Values estimated by a neural network for known or invented materials (not simulated directly).

Mo(100) on top of MgPdF6(01-12) was studied in ML-r²SCAN+rVV10 with HSE06 band edges (remark: this method failed a lab check), where its electron barrier height equals 0.86 eV. P4/mmm MnPt(110) on Pnma Sb2S3(100) was studied in ML-r²SCAN+rVV10 with HSE06 band edges (remark: this method failed a lab check), where its electron barrier height equals 0.76 eV.